Calculated results with some random noise added

Q: What does approximate HSE06 give for a nearest-neighbor pair of magnesium substituting for zinc and substitutional silver on the zinc sublattice in wurtzite ZnO (space group P63mc)?
A: The binding energy in the neutral charge state is -0.34 eV.

Q: What does approximate HSE06 give for the Al_C-N_C complex in C (space group Fd-3m)?
A: The ε(+1/0) measured down from the conduction band edge is 5.13 eV.

Task: estimate the approximate HSE06 result for an interstitial H atom and an empty Ga lattice site side by side in β-Ga2O3 (remark: the host may rearrange around v_Ga–H_i(+1); v_Ga–H_i can rearrange into a lower defect).
Answer: location of ε(+1/-1) above the valence band edge 2.02 eV

Task: estimate the approximate HSE06 result for one Ga atom in place of a host Si atom and P occupying one Si site side by side in alpha-quartz SiO2 (space group P3221).
Answer: binding energy with pair and constituents neutral 6.36 eV

Q: What does approximate HSE06 give for Lu on the Hf site in polar orthorhombic HfO2?
A: The ε(0/-1) referenced to the valence band edge is 0.55 eV.

Task: estimate the approximate HSE06 result for the S_C-O_i complex in 4H-SiC (remark: at or just beyond a band edge in HSE06).
Answer: transition level above valence band (0/-1) 3.15 eV

Q: What does approximate HSE06 give for Y on the Al sublattice in the first coordination shell of the O interstitial in α-Al2O3 (space group R-3c)?
A: The pair binding energy for a Fermi level at mid-gap is 0.88 eV.

Q: What does approximate HSE06 give for the nearest-neighbour configuration of the B-on-Ga substitution and an interstitial Be atom in wurtzite GaN?
A: The reaction energy gain for B_Ga(0) + Be_i(+2) → B_Ga–Be_i(+2) is 1.05 eV.

Task: estimate the approximate HSE06 result for Hf at an Al site paired with a Si_Al substitution in wurtzite AlN (space group P63mc).
Answer: association energy for Hf_Al(+1) + Si_Al(+1) → Hf_Al–Si_Al(+2) -0.79 eV

Task: estimate the approximate HSE06 result for a nearest-neighbor pair of Ti substituting for In and a Si atom occupying an In site in bixbyite In2O3.
Answer: transition level above valence band (+3/+2) 0.44 eV

Q: What does approximate HSE06 give for a nearest-neighbor pair of an extra, interstitial Ni atom and Ga in place of one Si atom in diamond cubic Si (remark: at or just beyond a band edge in HSE06)?
A: The depth of the +1/0 level below the CBM is 1.14 eV.

Q: What does approximate HSE06 give for the La_Zr-N_O pair in m-ZrO2?
A: The 0/-2 level, VBM-referenced is 2.14 eV.